These calculated values have been blurred a little, so none is exact.

When substitutional Se on Ge site 3, coordinated by 1 Ti, 1 Ge and 2 Si, in atomic layer 3 of the Si0.5Ge0.5/amorphous Ti0.62(Si,Ge)0.38 interface (sample 3) is treated with approximate r2SCAN (Ansatz, on VASP's structure), the shift of the electron barrier is about -0.39 eV.
When interstitial Se in the amorphous film of an a-Ti0.50Si0.50/Si contact (site 2, 2 Ti and 6 Si neighbors, sample 1) is treated with approximate r2SCAN (VASP, relaxed), the shift of the electron barrier is about 0.07 eV.
For substitutional In on Ge site 3, coordinated by 3 Ti, 1 Ge and 2 Si, in atomic layer 1 of the Si0.5Ge0.5/amorphous Ti0.62(Si,Ge)0.38 interface (sample 3), the approximate HSE06 (VASP, unrelaxed) shift of the electron barrier is about 0.01 eV.
Result for P for Si in plane 2 (site 1, with 4 Si as neighbours) at a contact of amorphous Co0.50Si0.50 on Si, sample 2, approximate HSE06 (VASP, unrelaxed, k points: 2, spin: True) level, shift of the electron barrier: about -0.5 eV.
Entry for P for Si in plane 5 (site 1, with 4 Si as neighbours) at a contact of amorphous Ti0.33Si0.67 on Si, sample 1: approximate r2SCAN (VASP, relaxed, force limit: 0.01) shift of the electron barrier = -0.99 eV.
Here the shift of the electron barrier for selenium replacing silicon at site 1 (surrounded by 2 Ti and 3 Si) in atomic plane 1 of sample 1 of an amorphous Ti0.33Si0.67 contact on silicon is given by approximate r2SCAN (VASP, relaxed) as -0.27 eV.
The approximate r2SCAN (Ansatz, unrelaxed) prediction for the shift of the electron barrier of the B-for-Si substitution at plane 3, site 1 (4-fold coordinated by Si) in a-Ti0.50Si0.50-on-Si contact sample 19 is 0.46 eV.
Evaluating the shift of the electron barrier for P for Si in plane 2 (site 2, with 4 Si as neighbours) at a contact of amorphous Ni0.50Si0.50 on Si, sample 2 with approximate HSE06 (VASP, unrelaxed, k points: 2) gives about -0.57 eV.
Applied to the P-for-Si substitution at plane 5, site 1 (4-fold coordinated by Si) in a-Ti0.50Si0.50-on-Si contact sample 3, approximate HSE06 + spin-orbit coupling gives the shift of the electron barrier as about -0.6 eV.
Based on approximate r2SCAN (VASP, relaxed), the shift of the electron barrier for interstitial C in the amorphous film of an a-Ti0.33Si0.67/Si contact (site 2, 1 Ti and 2 Si neighbors, sample 2) is estimated at -0.2 eV.
In approximate r2SCAN (VASP, relaxed), the shift of the electron barrier associated with Sn for Si in plane 4 (site 6, with 4 Si as neighbours) at a contact of amorphous Ti0.50Si0.50 on Si, wide sample 6 is about -0.17 eV.
Within the approximate HSE06 + spin-orbit coupling approximation, the shift of the electron barrier for C for Ge in plane 4 (site 3, with 2 Ge and 2 Si as neighbours) at a contact of amorphous Ti0.50(Si,Ge)0.50 on Si0.5Ge0.5, sample 1 takes the value 0.05 eV.
Evaluating the shift of the electron barrier for aluminum replacing silicon at site 3 (surrounded by 1 Ti and 3 Si) in atomic plane 1 of sample 4 of an amorphous Ti0.33Si0.67 contact on silicon with approximate r2SCAN (Ansatz, on VASP's structure) gives about 0.31 eV.
We report the approximate HSE06 + spin-orbit coupling shift of the electron barrier for C_Ge at the a-Ti0.62(Si,Ge)0.38/Si0.5Ge0.5 contact (plane 3, site 3, 2 Ge + 2 Si neighbours, sample 1) as -0.09 eV.
If approximate r2SCAN (VASP, relaxed) is used for the P-for-Si substitution at plane 3, site 2 (4-fold coordinated by Si) in a-Ti0.50Si0.50-on-Si contact sample 10, the resulting shift of the electron barrier is about -0.4 eV.
Applied to a-Ti0.50Si0.50/Si contact sample #10 with Si-site Sn in the film (site #1, neighbors 1 × Ti, 3 × Si), approximate HSE06 + spin-orbit coupling gives the shift of the electron barrier as about 0.16 eV.
